Estimates, from a fitted model

For each compound: ML-estimated surface electron affinity [eV]; ML-estimated Debye characteristic temperature [K]; ML-estimated band gap [electronvolts]
CCl$_{3}$Cs$_{6}$NPd | 1.31, 120, 2.33
CH6NGeI3 [Pm-3m] | 3.87, 160, 1.44
As$_{10}$Mn$_{6}$Sr$_{9}$ | 2.59, 260, 0.83
Cu$_{2}$EuGeTe$_{4}$ | 4.36, 180, 1.02
AgOs3Cl13 | 5.73, 150, 1.45
Cu$_{0.8}$Mg$_{0.2}$O | 3.25, 430, 1.30
SnH$_{5}$CBr$_{3}$P$_{2}$ | 3.54, 160, 2.61
Ti$_{0.22}$Sn$_{0.8}$S$_{2}$ | 5.02, 270, 1.56
Cu$_{2}$GeMgSe$_{4}$ | 4.37, 260, 1.61
Sr0.08Ba0.92Si2 [Pnma] | 3.10, 280, 1.31
Ag$_{8}$Sc$_{2}$Se$_{7}$ | 4.05, 180, 0.93
K$_{6}$MgMnSeTe$_{4}$ | 1.49, 160, 2.56
CI$_{3}$NO$_{6}$Sn [Pc] | 4.46, 160, 2.54
Li4Ca2Mg(ZrN3)2 | 0.70, 630, 2.66
Zn2H18Ge3I7N9 | 2.87, 200, 3.24
CsK$_{2}$N | 1.17, 130, 1.00